{"formula": "Al2B2CaO12Te2", "sg": "C2/c", "xc": "ML-r²SCAN+rVV10", "remark": "without LO-TO splitting", "maximum zone-center phonon frequency (no LO-TO splitting) [cm^-1]": 1194}
{"formula": "melt-quenched amorphous Nb2O5/SiO2-doped TiO2 (13 mol% Nb2O5 and 11.3 mol% SiO2)", "xc": "ML-r²SCAN", "remark": "a learned potential made the glass", "static relative permittivity": 24.4}
{"formula": "Cu2O9RuSr3", "sg": "P-3m1", "xc": "ML-r²SCAN+U", "ω_p [eV]": 1.48}
{"formula": "Mg7O32SnZn24", "sg": "P1", "case": "neutral O vacancy, O-rich chemical potentials", "xc": "ML-LDA", "formation energy [eV]": 3.74}
{"formula": "Gd2NiPtO6", "sg": "P21/c", "xc": "ML-HSE", "estimated energy band gap [eV]": 3.48}
{"formula": "melt-quenched amorphous In2O3-GeO2 (43.9 mol% In2O3, balance GeO2)", "xc": "ML-r²SCAN+rVV10", "remark": "a learned potential made the glass", "mass density ρ_m [g/cm³]": 5.96}
{"formula": "P4/mbm Mo3B2(110) on F-43m GaP(110)", "xc": "ML-r²SCAN+rVV10 with HSE06 band edges", "remark": "this method failed a lab check", "n-type Schottky barrier height [eV]": 1.11}
{"formula": "B2BaO6Zr", "sg": "R-3c", "xc": "ML-r²SCAN", "high-frequency dielectric constant": 3.25}
{"formula": "AgCrHfS4", "sg": "Imma", "xc": "ML-r²SCAN", "K_0 [GPa]": 81}
{"formula": "melt-quenched amorphous SiO2-PbO-WO3-Nb2O5 (12.6 mol% PbO, 8.4 mol% WO3 and 4.7 mol% Nb2O5, balance SiO2)", "xc": "ML-r²SCAN+rVV10", "remark": "a learned potential made the glass", "formation energy relative to the pure elements [eV per atom]": -2.75}
{"formula": "Sm0.9Si0.1O1.55 deposited on GaN", "xc": "ML-r²SCAN with hybrid band edges", "remark": "a learned potential made the glass; this method failed a lab check; 4f levels left out", "conduction band offset (Sm0.9Si0.1O1.55 relative to GaN) [eV]": 1.58}
{"formula": "Ca2Ir3Ni3Sr", "sg": "C2/m", "xc": "ML-r²SCAN", "modulus of rigidity [GPa]": 50}
{"formula": "FeO28Ru9Si3Sr", "sg": "Cmmm", "case": "carriers: holes", "xc": "ML-HSE06 with spin-orbit coupling where it matters, averaged at 300 K, over all directions", "average hole effective mass (HSE06) [mₑ]": 2.23}
{"formula": "NbVO4", "sg": "Cm", "xc": "ML-HSE", "estimated energy band gap [eV]": 2.44}
{"formula": "Cd (0001) on top of Al2O3 (01−12) (corundum type)", "xc": "ML-r²SCAN+rVV10 with HSE06 band edges", "n-type Schottky barrier height [eV]": 3.72}
{"formula": "Rb2Se2", "sg": "P-62m", "case": "F atom occupying a Se lattice site", "xc": "ML-DD-RSH-CAM", "remark": "further charges may be stable", "charge-state transition level (0/+) referenced to the VBM [eV]": 1.32}